Surrogate-model predictions for possibly hypothetical materials (not calculations):

formula  space group  functional  remark  result
(112) MgBaS2 surface  #115  ML-r²SCAN  -  ionization energy 5.0 eV
IrMo on amorphous ZrO2  -  ML-r²SCAN  a learned potential made the glass; this method failed a lab check  effective gate work function φm,eff 4.3 eV
FeGe/3C-SiC (110) stack  -  ML-r2SCAN with HSE06 band edges  this method failed a lab check  n-type barrier height 0.5 eV
Y2ScFeGa3Ge2  #38  ML-r²SCAN  -  plasma frequency 1.3 eV
KCaBe2(PrO3)2F  #163  ML-r²SCAN  -  electronic dielectric constant 3.5
PdSn on AlN(0001)  -  ML-r2SCAN with HSE06 band edges  this method failed a lab check  n-type barrier height 2.6 eV
non-crystalline S0.34Te0.28Se0.23Sn0.15  -  ML-r2SCAN+rVV10  a learned potential made the glass  dens. 4.5 g/cm3
InAlSi2S6  I4/mcm  ML-HSE  -  electronic dielectric constant 4.8
Ga0.8125Al0.1875N/Ga0.75In0.25N on Al0.1875Ga0.8125N(0001)  -  ML-HSE06 + SOC  this method failed a lab check  valence band discontinuity ΔEv (positive if higher in Al0.1875Ga0.8125N) -0.4 eV
Fd-3m PrPt2(100) on Fdd2 Sr3P4(110)  -  ML-r2SCAN+rVV10 with HSE06 band edges  this method failed a lab check; 4f levels left out  n-type barrier height 0.4 eV
C (110) (diamond type)–Sb (0001) interface  -  ML-r2SCAN+rVV10  this method failed a lab check  work of separation 1.8 J/m^2
Co4CuTm  #2  ML-r²SCAN  -  plasma frequency 3.7 eV